Within ML-r2SCAN, the Y$_{4}$Sn$_{2}$Se$_{5}$ (112) surface (Immm, orthorhombic) is found to have a work function of 3.6 eV.

an InN(11-20) (P6$_{3}$mc)/SrV$_{2}$O$_{6}$(001) (Pnma) junction, coincidence cell 2 was studied in ML-r2SCAN+rVV10 with HSE06 band edges, where its valence offset (film less substrate) equals 2.1 eV.

Within ML-HSE06, Ba$_{3}$Dy$_{2}$O$_{5}$Cl$_{2}$ (I4/mmm, tetragonal) (remark: 4f levels left out) is found to have an estimated band gap of 5.2 eV.

Within ML-r2SCAN, paired Au-on-In and In-on-Au antisites in GdZr$_{5}$In$_{4}$Hg$_{2}$Au (P4/mmm, tetragonal) (charge: 0) is found to have an energy to exchange two nearby atoms of 0.5 eV.

Within ML-r2SCAN+rVV10 with HSE06 band edges, the interface between Co(0001) and antifluorite-type Na$_{2}$O(110) is found to have an electron barrier of 0.6 eV.

ScCu$_{4}$Ag$_{2}$PdAu$_{13}$ (P4mm, tetragonal) was studied in ML-r2SCAN, where its formation energy equals -0.2 eV/atom.

ordered Cs$_{0.5}$K$_{0.5}$Sn$_{0.5}$Ge$_{0.5}$Br$_{3}$ (C2/m, monoclinic) was studied in ML-r2SCAN+rVV10, where its bulk modulus equals 18 GPa.

single-layer ZrSe$_{2}$ on a TiN(100) electrode was studied in ML-r2SCAN+rVV10, where its unrelaxed work of separation equals 1.0 J/m².

Within ML-r2SCAN+rVV10, AlScRa2Se5 (#148) is found to have a hole mass of 1.0 m_e.

Within ML-r2SCAN, Co4DyC4 (#137) is found to have a plasma frequency of 2.4 eV.

A neutral missing Ag atom (v$_{Ag}$) in AgCd$_{3}$InTeSe$_{4}$ (P1, triclinic) (Ag-rich) was studied in ML-r2SCAN+rVV10, where its formation energy equals 0.9 eV.

Within an ML model of a learned potential, amorphous Ga19Si14Sb4Se63 is found to have a density of 4.0 g/cm³.